Surrogate-model predictions

Calculations on a rock-salt LiI(100)/hexagonal LaSeF(10-12) junction with estimated r²SCAN+rVV10 yield an ideal work of separation (W<sub>sep</sub>) of 0.67 J/m^2. Calculations on P63mc BeO(10-10) on Pnnm FeAs2(010) with estimated r²SCAN+rVV10 yield an ideal work of separation (W<sub>sep</sub>) of 0.42 J/m^2. Calculations on Cmcm SrSn(010) on P21/m Nb2Se3(10-1) with estimated r²SCAN+rVV10 yield an ideal work of separation (W<sub>sep</sub>) of 0.96 J/m^2. With estimated r²SCAN+rVV10, we obtain for Cmcm ZrSi(001) on Pm-3m SrMg(111) an ideal work of separation (W<sub>sep</sub>) of 1.94 J/m^2.